{"compound": "InGa6Te8", "space_group": "R-3", "method": "ML-r2SCAN+rVV10", "free-carrier plasma frequency [eV]": 1.8}
{"compound": "Zr4ZnGa", "space_group": "P21/m", "method": "ML-r²SCAN", "free-carrier plasma frequency [eV]": 2.5}
{"compound": "Au2BaCa2Si3", "space_group": "Cm", "method": "ML-r²SCAN", "free-carrier plasma frequency [eV]": 2.8}
{"compound": "In3Nb12Pd", "space_group": "Pmc2_1", "method": "ML-r²SCAN", "free-carrier plasma frequency [eV]": 2.5}
{"compound": "Co2PtV", "space_group": "C2/m", "method": "ML-r²SCAN", "free-carrier plasma frequency [eV]": 3.4}
{"compound": "C7Cs3La7", "space_group": "P-1", "method": "ML-r²SCAN", "free-carrier plasma frequency [eV]": 1.4}
{"compound": "Ac8KTe6Tl", "space_group": "P-6m2", "method": "ML-r2SCAN+rVV10", "free-carrier plasma frequency [eV]": 2.1}
{"compound": "Y5In10Ir12Au18", "space_group": "Imm2", "method": "ML-r²SCAN", "free-carrier plasma frequency [eV]": 2.7}
{"compound": "IrNi3Sr4", "space_group": "Pm", "method": "ML-r²SCAN", "free-carrier plasma frequency [eV]": 2.2}
{"compound": "MgPdV5Zn", "space_group": "Imm2", "method": "ML-r²SCAN", "free-carrier plasma frequency [eV]": 2.3}
{"compound": "As2NiSc2", "space_group": "P6_3mc", "method": "ML-r²SCAN", "free-carrier plasma frequency [eV]": 1.2}
{"compound": "Hf2OsZn", "space_group": "I41/amd", "method": "ML-r²SCAN", "free-carrier plasma frequency [eV]": 2.5}
{"compound": "GeSbSc4Sn", "space_group": "C2", "method": "ML-r²SCAN", "free-carrier plasma frequency [eV]": 1.9}
{"compound": "Ga22Nb3Y3Yb", "space_group": "P4/mmm", "method": "ML-r²SCAN", "free-carrier plasma frequency [eV]": 3.7}
{"compound": "Ge5Ir15Nb4Pd18Pt6", "space_group": "Cmm2", "method": "ML-r²SCAN", "free-carrier plasma frequency [eV]": 2.9}
{"compound": "AlFe3Rh4", "space_group": "Pmmm", "method": "ML-r²SCAN", "free-carrier plasma frequency [eV]": 4.2}